compound, space group, method, result
Li4YLu3O8, "P3m1, No. 156", ML-hybrid DFT (HSE06), high-frequency dielectric constant ε∞ 3.29
Na3Ag3W4O15, "Pnma, No. 62", ML-hybrid DFT (HSE06), high-frequency dielectric constant ε∞ 3.63
orthorhombic DyMnO3, -, ML-r2SCAN and HSE06, high-frequency dielectric constant ε∞ 4.95
Y2Te2S, "Imm2, No. 44", ML-DFT (r2SCAN), high-frequency dielectric constant ε∞ (r2SCAN) 7.60
ordered Mg0.5Cd0.5Te, "R-3, No. 148", ML-DFT (r2SCAN), high-frequency dielectric constant ε∞ (r2SCAN) 5.70
C6H4Cl2S2NiO, "P2/c, No. 13", ML-r2SCAN+rVV10 and HSE06, high-frequency dielectric constant ε∞ 3.44
Sr2ZnO2Cl2, "I4/mmm, No. 139", ML-DFT (r2SCAN), high-frequency dielectric constant ε∞ 3.50
Cu2MnHfS4, I-42m, ML-r2SCAN and r2SCAN+rVV10, high-frequency dielectric constant ε∞ 7.05
YTaO4, P21/c, ML-hybrid DFT (HSE06), high-frequency dielectric constant ε∞ 4.34
HfTh6IrO16, "P2_1/c, No. 14", ML-DFT (r2SCAN), high-frequency dielectric constant ε∞ 5.05
C4H8Cl4N3O2P3, "Cc, No. 9", ML-hybrid DFT (HSE06), high-frequency dielectric constant ε∞ 2.54
LiZnZr2F11, "I4/m, No. 87", ML-DFT (r2SCAN), high-frequency dielectric constant ε∞ 2.40